README: all listed values are machine-learned estimates of what the stated method would give and should not be cited as calculations or measurements. Some random noise has been added.

Here the best-site segregation energy (interface minus semiconductor interior) for Se at a site normally held by Si at the TaSi2/SiGe(110) interface (remark: an idealized interface) is given by ML-predicted r2SCAN as about -1.67 eV.
ML-predicted r2SCAN | the Ti_i defect at the interface that SiGe(001) forms with EuSi2 (remark: an idealized interface) | bulk-to-interface segregation energy | -1.8 eV
We report the ML-predicted r2SCAN interface segregation energy for an extra Cr atom between lattice sites at the amorphous Hf0.5Zr0.5O1.45N0.36/Si(001) interface (remark: an idealized interface; a learned potential made the glass) as -0.7 eV.
Note on interstitial N at the junction of Cd and Si(110) (remark: an idealized interface): segregation energy (final minus initial energy as the dopant leaves the semiconductor interior for the best interface site) with ML-predicted r2SCAN is -1.2 eV.
ML-predicted r2SCAN puts the segregation energy (best interface site versus semiconductor bulk, negative values favour pile-up) for one S atom in place of a host Si atom where Ga meets Si(110) (remark: an idealized interface) at -2.11 eV.
Density functional theory with ML-predicted r2SCAN puts the segregation energy for a substitutional Se atom in the interfacial region of HfGe/Si(110) (remark: an idealized interface) at -2.93 eV.
[ML-predicted r2SCAN] The dopant segregation energy (positive if the dopant prefers the semiconductor interior to every interface site) for C at an interstitial site at the interface of Mg on Ge(001) (remark: an idealized interface) is -2.41 eV.
The ML-predicted r2SCAN functional places the bulk-to-interface segregation energy for one Bi atom in place of a host Ge atom at the Ge(001) face beneath a layer of Sc5Si3 (remark: an idealized interface) at about -1.88 eV.
